Machine-learned estimates follow: all values approximate what the named method would give, and none is a calculation or measurement. Some random noise has been added.

In the estimated r2SCAN description of substitutional Al where PtGa2 meets Ge(111) (remark: an idealized interface), the segregation energy per dopant atom is about -0.89 eV.
Property: dopant segregation energy; system: the B-on-Si substitution placed at the YGa6 (relaxed from COD 1523759)-on-Si(001) interface (remark: an idealized interface); estimated r2SCAN value: -1.0 eV.
Applied to a cluster of two Ga and two Sn substituted next to a vacancy in Si, estimated HSE06 gives the total complex binding energy (summed formation energies of the neutral constituents minus that of the neutral cluster) as about 4.5 eV.
If estimated HSE06 is used for one Ni atom in an interstitial position paired with substitutional Sc on the Ge site at nearest-neighbour distance in SiGe (F-43m), the resulting binding energy (drop in energy from two distant neutral defects to one neutral pair) is about 2.75 eV.
For HfO2 (P21/c) containing the Fe_i defect and substitutional Ni on the Hf site as nearest neighbours, we find the estimated HSE06 binding energy (neutral pair relative to its separate neutral parts, positive if bound) to be 5.6 eV.
Entry for one Mo atom in an interstitial position bound to a vacancy whose nearest neighbours include three Al in Si (Fd-3m) (remark: all defects neutral): estimated HSE06 interstitial trapping energy = 2.5 eV.
In this work, the work of adhesion (energy per area to part the interface into relaxed surfaces, leaving the impurity where the energy is lower) for Ni(111) in contact with scheelite-type SrMoO4(001) across an interface containing C at 0.43 monolayer coverage (remark: not checked against measurements) at the estimated r2SCAN level is 0.30 J/m².
Using estimated r2SCAN+rVV10, we find that the work of separation (relaxed separated slabs minus the joined interface, per unit area, with the impurity on its preferred side) for the Sb(0001)/Al2O3(100) (β-gallia structure) boundary decorated with a sheet density of 6.1e14 C atoms per cm² (remark: this method failed a lab check: a work of adhesion's change between two substrates) is 0.23 J/m².
Our estimated r2SCAN estimate of the dopant segregation energy (positive if the dopant prefers the semiconductor interior to every interface site) for the P-on-Si substitution at the plane of contact between ErAs and Si(001) (remark: an idealized interface) is -1.4 eV.
The pair binding energy that estimated HSE06 assigns to substitutional Hf on the Ge site with the V_O defect as its nearest neighbour in quartz-type GeO2 (remark: all defects neutral) is about -0.3 eV.
System: an extra Pd atom between lattice sites at the buried interface of V-covered Si(110) (remark: an idealized interface); functional: estimated r2SCAN; segregation energy (minimum dopant energy over interface sites minus its energy within the semiconductor): -2.03 eV.
What does estimated r2SCAN+rVV10 give for the relaxed separation work of the W(110)/ThO2(111) (fluorite structure) stack with Cl at a dose of 1.0e15 cm^-2 between the layers (remark: this method failed a lab check: a work of adhesion's change between two substrates)? 0.5 J/m².
For Cl at an interstitial site in the first coordination shell of Hf on the Ge sublattice in quartz-type GeO2, estimated HSE06 gives the defect binding energy (pair and separate parts all uncharged, positive means bound) as 1.5 eV.
